Estimates from a network trained on simulations for materials that may not exist

We ran ML-r2SCAN meta-GGA on tetragonal Ni3Rh2AgGa4Bi [P4/nmm] and found that its predicted band gap is 0.00 eV.